orthorhombic CaBeSnO4 in Pmc21
functional: ML-DFT (r2SCAN)
formation energy per atom: -2.58 eV/atom

orthorhombic FeCu5Ge3 in Pnma
functional: ML-DFT (r2SCAN)
formation energy per atom: 0.09 eV/atom

tetragonal AuMnTe2 in I-42d
functional: ML-DFT (r2SCAN)
formation energy per atom: -0.22 eV/atom

monoclinic LiTlMn4Al2O8 in Pm
functional: ML-DFT (r2SCAN)
formation energy per atom: -2.26 eV/atom